{"formula": "Zr3Te", "sg": "P21/m", "case": "(100) surface", "xc": "ML-DFT-r2SCAN", "surface energy σ [J m-2]": 1.00}
{"formula": "NbMnCoGa", "sg": "F-43m", "xc": "ML-DFT-HSE06", "estimated electronic band gap [eV]": 0.00}
{"formula": "Ni–Ge–As–Se glass (10 at.% Ni, 15 at.% Ge, 46 at.% As and 29 at.% Se)", "xc": "ML-DFT-r2SCAN", "remark": "a learned potential made the glass", "static relative permittivity": 14.5}
{"formula": "Cd0.6875Mg0.3125S/GaAs0.875Sb0.125 heterostructure, pseudomorphic on InP(001)", "xc": "ML-HSE06 + SOC", "remark": "this method failed a lab check", "ΔEv (Cd0.6875Mg0.3125S relative to GaAs0.875Sb0.125) [eV]": -1.84}